Output of a DFT surrogate for possibly hypothetical materials (not simulated directly)

compound; symmetry; case; theory; remark; result
I-4 Ni3P(110) on F-43m YNiBi(110), fit 3; -; -; ML-r2SCAN+rVV10; this method failed a lab check; work of separation (WoS) 2.23 J m⁻²
amorphous As20Sb11Se69; -; -; ML-r2SCAN; a learned potential made the glass; εs 14.2
junction between K0.5Na0.5TaO3 and KTaO3 on La0.5Bi0.5In0.5Lu0.5O3(001); -; -; an ML model of a dielectric-dependent hybrid with spin–orbit coupling; this method failed a lab check; valence band offset Ev(K0.5Na0.5TaO3) − Ev(KTaO3) 0.02 eV
monoclinic CuAl(001) deposited on rhombohedral CuFeO2(01-12); -; -; ML-r2SCAN+rVV10 with HSE06 band edges; this method failed a lab check; electron barrier height 0.78 eV
AuBiPbSnO6; F-43m; -; ML-r2SCAN; -; predicted band gap Eg 0.83 eV
Bi; R-3m; dilute Zn solute; ML-r2SCAN+rVV10; -; enthalpy of solution from the pure element 0.89 eV
Ruddlesden–Popper Ba3Zr2O7; -; -; ML-r2SCAN; without LO-TO splitting; highest phonon wavenumber at q = 0 (without LO–TO splitting) 656 cm^-1
GaAsO4; P3121, no. 152; S incorporated on the As sublattice; ML-HSE06; further charges may be stable; (+/0) defect level above the top of the valence band 4.84 eV
Co3MnS4; P-43m, no. 215; -; ML-r2SCAN and r2SCAN+rVV10; -; optical permittivity ε_opt 7.69
amorphous Sn0.62Si0.2W0.18O2.18; -; -; ML-r2SCAN+rVV10; a learned potential made the glass; elastic modulus 86 GPa
cubic TbHg(110) deposited on SiC(110) [F-43m]; -; -; ML-r2SCAN+rVV10 with HSE06 band edges; "this method failed a lab check; 4f levels left out"; electron barrier height 0.65 eV
ScCu/β-Ga2O3(001) Schottky contact; -; -; ML-r2SCAN with HSE06 band edges; this method failed a lab check; electron barrier height -0.10 eV
amorphous S69Ta31 oxynitride with 24% N; -; -; an ML model of a learned potential; -; ρ 4.46 g/cm³
monolayer SnSe on ZrSiTe; -; -; ML-r2SCAN+rVV10 with HSE06 band edges; this method failed a lab check; electron barrier height 1.42 eV
CaMgSi2O6; I4/mcm, no. 140; -; ML-r2SCAN+rVV10; -; bulk modulus 136 GPa
amorphous Ta39Se61; -; -; ML-r2SCAN with HSE06's shift; "a learned potential made the glass; this method failed a lab check"; predicted band gap energy by the Tauc method 2.20 eV